Learned estimates of DFT results for materials that may not exist (not calculations)

We ran an ML model of a dielectric-dependent hybrid+SOC on the β-Al1.5In0.25Ga0.25O3/β-AlxIn1−xGaO3 (x = 0.75) heterojunction on β-Ga2O3(−201) (remark: this method failed a lab check) and found that its CBM of β-Al0.75In0.25GaO3 relative to β-Al1.5In0.25Ga0.25O3 is -0.48 eV. We ran an ML model of a dielectric-dependent hybrid+SOC on the PbZrxTi1−xO3 (x = 0.5)/SrxPb1−xHfO3 (x = 0.5) heterojunction on Sr0.5Ca0.5HfO3(001) (remark: this method failed a lab check) and found that its CBM of Sr0.5Pb0.5HfO3 relative to PbZr0.5Ti0.5O3 is 0.92 eV. We ran an ML model of a dielectric-dependent hybrid+SOC on SrZrO3/Ba0.5Sr0.5GeO3 on SrTiO3(001) (remark: this method failed a lab check) and found that its CBM of Ba0.5Sr0.5GeO3 relative to SrZrO3 is -3.59 eV. We ran an ML model of a dielectric-dependent hybrid+SOC on the KTaO3/BaTixGe1−xO3 (x = 0.25) heterojunction on PbSnO3(001) (remark: this method failed a lab check) and found that its CBM of BaTi0.25Ge0.75O3 relative to KTaO3 is -0.57 eV. When the β-(AlxGa1−x)2O3 (x = 0.375)/β-(AlxIn1−x)2O3 (x = 0.75) heterojunction on β-AlGaO3(001) is calculated with an ML model of a dielectric-dependent hybrid+SOC (remark: this method failed a lab check), the CBM of β-Al1.5In0.5O3 relative to β-Al0.75Ga1.25O3 is 0.06 eV. When the SrZrO3/Ba0.5Sr0.5Hf0.25Ti0.75O3 heterojunction on KNbO3(001) is calculated with an ML model of a dielectric-dependent hybrid+SOC (remark: this method failed a lab check), the CBM of Ba0.5Sr0.5Hf0.25Ti0.75O3 relative to SrZrO3 is -1.79 eV. We ran an ML model of a dielectric-dependent hybrid+SOC on the KTaxNb1−xO3 (x = 0.75)/SrHfO3 heterojunction on Sr0.5Pb0.5SnO3(001) (remark: this method failed a lab check) and found that its CBM of SrHfO3 relative to KTa0.75Nb0.25O3 is 2.62 eV. When the BaxSr1−xHfO3 (x = 0.5)/LaInO3 heterojunction on KTaO3(001) is calculated with an ML model of a dielectric-dependent hybrid+SOC (remark: this method failed a lab check), the CBM of LaInO3 relative to Ba0.5Sr0.5HfO3 is -0.39 eV. When the β-(InxGa1−x)2O3 (x = 0.25)/β-Al0.75In0.5Ga0.75O3 heterojunction on β-Ga2O3(010) is calculated with an ML model of a dielectric-dependent hybrid+SOC (remark: this method failed a lab check), the CBM of β-Al0.75In0.5Ga0.75O3 relative to β-In0.5Ga1.5O3 is 0.47 eV. When the SrxPb1−xTiO3 (x = 0.5)/BaxSr1−xZrO3 (x = 0.5) heterojunction on KNbO3(001) is calculated with an ML model of a dielectric-dependent hybrid+SOC (remark: this method failed a lab check), the CBM of Ba0.5Sr0.5ZrO3 relative to Sr0.5Pb0.5TiO3 is 1.54 eV. We ran an ML model of a dielectric-dependent hybrid+SOC on the KNbO3/LaxBi1−xYO3 (x = 0.5) heterojunction on Ba0.5Pb0.5TiO3(001) (remark: this method failed a lab check) and found that its CBM of La0.5Bi0.5YO3 relative to KNbO3 is 2.03 eV. When the LaxY1−xInO3 (x = 0.5)/KTaxNb1−xO3 (x = 0.75) heterojunction on AgNbO3(001) is calculated with an ML model of a dielectric-dependent hybrid+SOC (remark: this method failed a lab check), the CBM of KTa0.75Nb0.25O3 relative to La0.5Y0.5InO3 is -1.67 eV. When the LaGaO3/BaxCa1−xTiO3 (x = 0.5) heterojunction on KTa0.5Nb0.5O3(001) is calculated with an ML model of a dielectric-dependent hybrid+SOC (remark: this method failed a lab check), the CBM of Ba0.5Ca0.5TiO3 relative to LaGaO3 is -1.94 eV. We ran an ML model of a dielectric-dependent hybrid+SOC on LaGa0.75Sc0.25O3/K0.5Na0.5NbO3 on NaTa0.25Nb0.75O3(001) (remark: this method failed a lab check) and found that its CBM of K0.5Na0.5NbO3 relative to LaGa0.75Sc0.25O3 is -3.45 eV. When the La0.5Y0.5Al0.25Sc0.75O3/BaTiO3 heterojunction on BiScO3(001) is calculated with an ML model of a dielectric-dependent hybrid+SOC (remark: this method failed a lab check), the CBM of BaTiO3 relative to La0.5Y0.5Al0.25Sc0.75O3 is -2.90 eV. We ran an ML model of a dielectric-dependent hybrid+SOC on the CaxPb1−xHfO3 (x = 0.5)/BaZrO3 heterojunction on SrZr0.75Hf0.25O3(001) (remark: this method failed a lab check) and found that its CBM of BaZrO3 relative to Ca0.5Pb0.5HfO3 is -0.44 eV.